| Crystal | Symmetry | Case | Functional | Remark | VBM depth below vacuum [eV] |
|---|---|---|---|---|---|
| Ca3O9W2 | C2/c | (001) facet, from the bulk band edges | ML-r²SCAN | - | 6.14 |
| LaO8RbS2 | P2/c | (110) facet, from the bulk band edges | ML-HSE06 | - | 8.42 |
| Na3S2Se2Ta | Cmm2 | (100) facet, from the bulk band edges | ML-r2SCAN+rVV10 | - | 5.39 |
| Nb2O5 (niobium pentoxide) | C2/c | (100) facet, from the bulk band edges | ML-HSE06 | - | 8.78 |
| O6PSbSr | P21/c | (001) facet, from the bulk band edges | ML-r²SCAN | - | 7.23 |
| Ca2Fe2O5 | R-3m | (11-23) surface, from the bulk band edges | ML-r2SCAN+U | - | 4.63 |
| TaO3 | P2/m | (110) surface, from the bulk band edges | ML-HSE06 | - | 8.46 |
| As2MnO6 | P42/mnm | (100) facet, from the bulk band edges | ML-r2SCAN+U | - | 7.29 |
| Ba2Ag2NiO2Se2 | I4/mmm | (103) surface, from the bulk band edges | ML-r²SCAN | - | 4.30 |
| ClLaO2Pb | I4mm | (105) facet, from the bulk band edges | ML-r2SCAN+rVV10 | - | 5.50 |
| Ba9Er2Mg2S14 | P-1 | (001) facet, from the bulk band edges | ML-r²SCAN | 4f levels left out | 4.57 |
| CaCrO4 (calcium chromate) | Cmcm | (110) facet, from the bulk band edges | ML-r2SCAN+U | - | 8.94 |
| CaCuO2 | Cmcm | (111) facet, from the bulk band edges | ML-r²SCAN | - | 4.45 |
| Ag3PSe4 | I-42m | (001) facet, from the bulk band edges | ML-r²SCAN | - | 5.21 |
| K2O6PuSr2 | C2/m | (20-1) facet, from the bulk band edges | ML-r²SCAN | - | 3.13 |
| Ca2O2Se2Sn | C2/m | (001) facet, from the bulk band edges | ML-r²SCAN | - | 4.85 |